Estimates from a network trained on simulations for possibly hypothetical materials (not calculations)

Calculations on monoclinic In<sub>2</sub>Na<sub>7</sub>IO<sub>10</sub> [C2/m] with ML-GW (G0W0@r2SCAN) yield an estimated electronic band gap of 4.23 eV.

Calculations on Sr<sub>0.87</sub>B<sub>0.13</sub>O<sub>0.51</sub>N<sub>0.37</sub> glass with ML-r2SCAN+rVV10 (remark: a learned potential made the glass) yield a Young's modulus E of 42.8 GPa.

Calculations on triclinic In<sub>3</sub>Y<sub>2</sub>Gd<sub>6</sub>LaO<sub>24</sub> [P-1] with ML-DFT-r2SCAN yield a CBM effective mass of 1.81 m0.

Calculations on orthorhombic IrZr<sub>5</sub> [Cmmm] with ML-DFT-r2SCAN yield a plasma energy of 3.82 eV.

Calculations on β-AlGaO3/β-Al0.75In0.5Ga0.75O3 on β-AlGaO3(010) with an ML model of a dielectric-dependent hybrid with spin–orbit coupling (remark: this method failed a lab check) yield a valence band offset (first layer relative to the second layer) of -0.13 eV.

With ML-DFT-r2SCAN, we obtain for a neutral Ca vacancy in CaMgSi [F-43m] (Ca-rich) a formation energy of 2.69 eV.

With ML-DFT-HSE06, we obtain for Li2Co(SeO4)2·2H2O [P-1] an ε<sub>∞</sub> of 2.71.

With ML-DFT-r2SCAN, we obtain for the neutral Se vacancy (VSe) in orthorhombic Se<sub>2</sub>Ag [Pnma] (Se-rich) a formation energy of 0.47 eV.